# Approximate values from a learned model for known or invented materials (not first-principles results)

At the ML-r2SCAN level, InGaMoO6 (P321) shows an energy of formation of -1.98 eV/atom. At the ML-r2SCAN level, NiAg14Pt8Au (P-3m1, trigonal) shows a predicted band gap of 0.00 eV. At the ML-r2SCAN level, amorphous Co80Ta14Zr6 (remark: a learned potential made the glass; the modulus is about 15% above a fully relaxed glass's) shows a Young's modulus of 158 GPa. At the ML-r2SCAN level, the crystalline CuTc/HfO2 interface, interfacial oxygen 7 nm⁻² (remark: a learned potential made the glass) shows a unrelaxed work of separation of 2.57 J/m². At the ML-r2SCAN+rVV10 with HSE06 band edges level, Mg on Cu's site in AgCuCdGeSe4 (I-4) (in the growth that favours it most) (remark: further charges may be stable) shows a formation energy with Fermi level in mid gap of 0.31 eV. According to ML-HSE06 + SOC, the interface of Ge0.125Si0.875 with Ge0.40625Si0.59375 on Ge(110) (remark: this method failed a lab check) has an electron barrier from the first layer into the second of 0.18 eV. According to ML-HSE06, MnFrBr3 (Pnma, orthorhombic) has an electronic permittivity of 3.36. According to ML-PBEsol+U, ZnF4 (P2, monoclinic) (remark: without LO-TO splitting) has a top optical phonon of 682 cm-1. According to ML-r2SCAN, La2TeWSeO8 (P-3m1, trigonal) has a hole mass of 3.3 m_e. According to ML-r2SCAN+rVV10, K3Sb2Br9 (P-3m1, trigonal) has a mean electron mass of 0.46 m_e. According to ML-r2SCAN, the crystalline NbCr/HfO2 interface, interfacial oxygen 4.5 nm⁻² (remark: a learned potential made the glass) has a unrelaxed work of separation of 3.02 J/m². At the ML-r2SCAN level, a neutral S vacancy in BeCd3S4 (P-43m) (S-rich) shows a defect formation energy of 2.74 eV. According to ML-HSE06, an O self-interstitial in C6H8AgN3O2 (P2_1, monoclinic) (remark: further charges may be stable) has a transition level above valence band (+1/0) of 0.28 eV. According to ML-r2SCANh, Rb2Ba2SbP (P3m1, trigonal) has a predicted band gap of 1.54 eV. According to ML-HSE06, the (0 1 1) surface plane of Na2SrVO(PO4)2 (Pnma, orthorhombic) (from the bulk band edges) has an ionization energy of 6.33 eV. At the ML-r2SCAN+rVV10 level, Y6Ge3SSe2 (C2/m, monoclinic) shows a bulk modulus of 74 GPa. At the ML-r2SCAN level, K9Na3HgBe5F24 (R3, rhombohedral) (at 300 K) shows an isotopically pure lattice thermal conductivity of 0.62 W/(m K). At the ML-r2SCAN+D3 level, melt-quenched amorphous As45Si8Se47 (remark: a learned potential made the glass) shows a predicted gap without tail states of 1.72 eV. According to ML-r2SCAN, ScAl3Zn2Ni5 (I4/mmm, tetragonal) has a phonon-limited resistivity at 300 K of 13.7 μΩ cm. At the ML-HSE06 level, the (0 0 1) surface plane of Cd2H12N4OF3 (P-1, triclinic) (from the bulk band edges) shows an ionization energy of 6.74 eV. At the ML-r2SCAN+rVV10 level, the (1 1 0) surface plane of AgNaZrTe3 (C2/m, monoclinic) shows an ionization energy of 4.61 eV. At the ML-r2SCAN level, YMg3Pt2 (Pmc2_1, orthorhombic) shows a bulk modulus of 86 GPa. According to ML-r2SCAN+rVV10, the (0 0 1) surface plane of KAgSiS3 (Cmcm, orthorhombic) has a surface energy of 0.33 J/m2. According to an ML model of a dielectric-dependent hybrid + SOC, β-Ga2O3/β-Al0.25Ga1.75O3 on β-In0.25Ga1.75O3(010) (remark: this method failed a lab check) has an electron barrier from the first layer into the second of 0.22 eV. At the ML-r2SCAN+rVV10 level, the (001) surface of Cs3SnSb3 (Cm) shows a surface energy of 0.22 J/m2. According to ML-r2SCAN+rVV10 with HSE06 band edges, Cmcm Pd3Te2(110) deposited on R-3c LaAlO3(01-12) (remark: this method failed a lab check) has an electron barrier of 2.92 eV. At the ML-r2SCAN level, the (10-12) surface plane of Zr3SnSi2 (P6_3/mmc, hexagonal) shows a work function of 3.69 eV. According to ML-r2SCAN, PdIn2 (I4/mcm, tetragonal) has a plasma frequency of 6.78 eV. According to ML-r2SCAN+rVV10 with HSE06 band edges, Ta(110) deposited on CaMoO4(112) has an electron barrier of 0.60 eV. According to ML-r2SCAN+rVV10, K2SeBr4 (I4/mmm, tetragonal) (remark: without LO-TO splitting) has a top optical phonon of 201 cm-1. At the ML-r2SCAN with HSE06 band edges level, a ZrRuSi/3C-SiC(100) stack (remark: this method failed a lab check) shows an electron barrier of 0.38 eV. According to ML-r2SCAN, a-Si0.76Mg0.24O0.99N0.51 (remark: a learned potential made the glass) has a formation energy of -2.21 eV/atom.